The numbers that follow are not calculations or measurements: all are machine-learned estimates of what the specified method would give. Some random noise has been added.

ML-predicted HSE06 | the Bi_Ge–Pd_i pair in germanium | pair binding energy (neutral pair from neutral constituents, isolated defects minus complex) | 0.6 eV
Going by ML-predicted r2SCAN, the relaxed separation energy per unit area for Al$_{3}$Sc (111) deposited over 1.2e15 atoms/cm² of chlorine on Ti-terminated TiB$_{2}$ (0001) (remark: not checked against measurements) should be 0.2 J m⁻².
When titanium at an interstitial site at the junction of Mo and SiGe (001) (remark: an idealized interface) is treated with ML-predicted r2SCAN, the segregation energy (final minus initial energy as the dopant leaves the semiconductor interior for the best interface site) is -1.7 eV.
Note that the ML-predicted r2SCAN+rVV10 work of separation (relaxed separated slabs minus the joined interface, per unit area, with the impurity on its preferred side) for Au (001)/TaB (101) with boron at 2.5 atoms per nm² between film and substrate (remark: this method has passed no lab check, and failed one on pairs that react) is about 3.2 J m⁻².
For reference, the ML-predicted HSE06 pairing energy for neutral pair from neutral constituents (positive if bound) for a nearest-neighbor Sb_O–Si_Ce pair in ceria (CeO2) (Fm-3m, #225) is about 5.6 eV.
Turning to the 1NN complex of sodium on the Te sublattice with an adsorbed sulfur atom in 1L MoTe$_{2}$, the ML-predicted HSE06 neutral binding energy (referenced to the two isolated neutral defects, positive if pairing is favoured) amounts to 3.3 eV.
Evaluating the binding energy (positive if they attract) (between neutral defects) for N at an interstitial site neighboring substitutional P on the Si site in hafnon (HfSiO4) with ML-predicted HSE06 gives about 4.2 eV.
Note that the ML-predicted r2SCAN+rVV10 interfacial work of separation (both surfaces relaxed, impurity retained by the one that binds it more strongly) for Hf-terminated SrHfO$_{3}$ (101) coated with TiAl (101), with chlorine at 9.0 atoms per nm² at the boundary (remark: this method failed a lab check: a work of adhesion's change between two substrates) is 0.6 J m⁻².
Within the ML-predicted HSE06 approximation, the complex binding energy (neutral defects, positive means attraction) for Zn on Cu's site next to interstitial Hf in Cu2O (Pn-3m) takes the value about 0.8 eV.
Question: For H on Si's site next to interstitial Ta in diamond cubic Si (Fd-3m), what is the binding energy (positive if they attract) (between neutral defects) in ML-predicted HSE06? Answer: about 2.95 eV.
Our ML-predicted r2SCAN estimate of the segregation energy (minimum dopant energy over interface sites minus its energy within the semiconductor) for carbon on the Si sublattice at the junction of NiB and Si (110) (remark: an idealized interface) is -0.9 eV.
For the Mo-Ti pair (Mo_Zn–Ti_i) in B4 OZn, ML-predicted HSE06 gives the binding energy (positive if they attract) (between neutral defects) as 0.4 eV.
Here the interfacial dopant segregation energy for a substitutional arsenic atom at the interface of NiGe on Si (110) (remark: an idealized interface) is given by ML-predicted r2SCAN as -0.5 eV.
Method: ML-predicted HSE06; property: interstitial detachment energy (cost of moving the added interstitial far from the cluster, all species neutral); structure: the vacancy-centred Te3V cluster in silicon after capturing a single zirconium interstitial; value: 1.4 eV.
The ML-predicted r2SCAN minimum segregation energy (interface minus semiconductor interior, at the most favourable site) for Au (fcc) on Ge (111) with interstitial oxygen at the interface (remark: an idealized interface) is about -0.03 eV.
Question: For Os (0001) on B-terminated ScB$_{2}$ (0001) with 3.3 atoms of fluorine per square nanometre trapped beneath the film (remark: this method has passed no lab check, and failed one on pairs that react), what is the work of separation (relaxed, with the impurity staying on whichever surface gives the lower energy) in ML-predicted r2SCAN+rVV10? Answer: 4.3 J m⁻².
According to ML-predicted r2SCAN, the segregation energy (negative when the best interface site is more stable than a site inside the semiconductor) for a substitutional beryllium atom placed at the NbPtSi (relaxed from COD 1522281)-on-Si (001) interface (remark: an idealized interface) equals -1.71 eV.
